ML-r2SCAN on a learned potential's paths gives C vacancy migration in MoMnInC in P$\bar{3}$m1 (path: the easiest) an E$_{mig}$ of 2.5 eV. ML-r2SCAN on a learned potential's paths gives O migration by the vacancy mechanism in AsHS2O in R32 (charge: -2, path: the easiest) an E$_{mig}$ of 0.8 eV. ML-r2SCAN on a learned potential's paths predicts that vanadium vacancy migration in ScV$_{2}$N$_{3}$ in P$\bar{3}$m1 (path: the easiest) has an E$_{mig}$ of 2.7 eV. ML-r2SCAN on a learned potential's paths predicts that Be vacancy migration in ZnBe$_{13}$S$_{15}$ in P3m1 (ion charge: 1, path: the easiest) has an E$_{mig}$ of 1.4 eV. ML-r2SCAN on a learned potential's paths predicts that interstitial Zn diffusion in Zn$_{4}$Te$_{3}$S in P$\bar{4}$3m (ion charge: 2, path: the easiest) has an E$_{mig}$ of 0.5 eV. ML-r2SCAN+rVV10 on a learned potential's paths gives interstitial Sn diffusion in stannous telluride in Pnma (ion charge: 2, path: the easiest) an E$_{mig}$ of 0.2 eV. ML-r2SCAN on a learned potential's paths gives Pt migration by the vacancy mechanism in YNiPt2 in P4/mmm (path: the easiest) an E$_{mig}$ of 1.5 eV. ML-r2SCAN on a learned potential's paths gives Be vacancy migration in BeB$_{2}$C$_{2}$ in Pmmn (path: the easiest) an E$_{mig}$ of 1.2 eV.